Ni3CoLa2 (space group #166) was studied in ML-r2SCAN, where its unscreened plasma frequency equals 2.93 eV.
Within ML-r2SCAN+rVV10, Bi4NaTe7 (space group #164) is found to have an E_f of -0.34 eV atom⁻¹.
Ba3Li2PaSe2S4 (space group Cmm2) was studied in ML-r2SCAN+rVV10, where its E_f equals -2.09 eV atom⁻¹.
The Zn_Cu defect in CdCuAgSiS4 (space group #82) was studied in ML-r2SCAN with HSE06 band edges (remark: further charges may be stable), where its (+/0) charge transition level above the VBM equals 2.08 eV.
the LiF(001) (rock salt type)–CuZn(110) interface was studied in ML-r2SCAN+rVV10 with HSE06 band edges, where its electron injection barrier equals 6.29 eV.
Gallium dissolved at low concentration in Pa (protactinium) (space group #229) was studied in ML-r2SCAN, where its impurity solution energy relative to its pure element equals -0.58 eV.
Within ML-r2SCAN, K3CO3F(0001) (space group #167) (from the bulk band edges) is found to have a valence band maximum below the vacuum level of 4.45 eV.
CdK4Cs2P2Te (space group #166) was studied in ML-r2SCAN, where its r2SCAN high-frequency relative permittivity equals 4.37.
Within ML-HSE06, In2Sb15PO21 (space group #8) is found to have an ε_∞ of 5.05.
A (20-1) slab of CaV2O6 (calcium metavanadate) (space group #12) was studied in ML-r2SCAN, where its valence band maximum below the vacuum level equals 8.63 eV.
Within ML-r2SCAN+rVV10 with HSE06 band edges, SrO(100) on a Cs2S(101) substrate is found to have a valence-band offset (SrO minus Cs2S) of -0.81 eV.
Nb/c-BN(110) was studied in ML-r2SCAN with HSE06 band edges (remark: this method failed a lab check), where its electron injection barrier equals 3.11 eV.